Estimated by a model fitted to DFT

| crystal | functional | remark | separation work [J/m^2] |
|---|---|---|---|
| antiperovskite Ti3AlN(110)/rock-salt LiI(110) | ML-estimated r²SCAN+rVV10 | this method failed a lab check: work of separation | 1.28 |
| P63/mmc Ru(0001) on I4/mmm K2UO4(001) | ML-estimated r²SCAN+rVV10 | this method failed a lab check: work of separation | 0.51 |
| TiO2(100) [P42/mnm]/tetragonal MnF2(100) | ML-estimated r²SCAN+rVV10 | - | 0.87 |
| chalcopyrite ZnSnSb2(110)/cubic GaSb(110) | ML-estimated r²SCAN+rVV10 | - | 1.35 |
| I4/mmm Pt2Si(112) on P4/mmm Ba2Nb5O9(001) | ML-estimated r²SCAN+rVV10 | - | 1.68 |
| hexagonal BN(0001)/orthorhombic InS(010) | ML-estimated r²SCAN+rVV10 | - | 0.23 |
| cubic CoSi(100)/rock-salt CdO(100) | ML-estimated r²SCAN+rVV10 | this method failed a lab check: work of separation | 1.48 |
| tetragonal CuAl2(101)/tetragonal SmSF(001) | ML-estimated r²SCAN+rVV10 | this method failed a lab check: work of separation | 1.04 |